Estimated by a model fitted to DFT

{"compound": "germanium", "system": "interstitial Cr paired with Sb substituting for Ge at nearest-neighbour distance", "method": "ML-HSE06", "remark": "shallow levels aren't counted", "E(+2/+1) − E_VBM [eV]": 0.38}
{"compound": "2H-AlN", "system": "nearest-neighbour configuration of the C_N substitutional defect and O at an interstitial site", "method": "ML-HSE06", "remark": "shallow levels aren't counted", "transition level for +4/+2 relative to the VBM [eV]": 0.59}
{"compound": "CaF2", "space_group": "Fm-3m", "system": "nearest-neighbor pair of interstitial Cu and a V_F vacancy", "method": "ML-estimated HSE06", "remark": "shallow levels aren't counted", "thermodynamic charge transition level (0/-1) from the valence band [eV]": 8.78}
{"compound": "HfZrO4", "space_group": "Pc", "system": "nearest-neighbour configuration of substitutional Lu on the Hf site and B at a site normally held by Zr, an ordered alloy", "method": "estimated HSE06", "remark": "shallow levels aren't counted", "+1/0 level relative to the VBM [eV]": 0.71}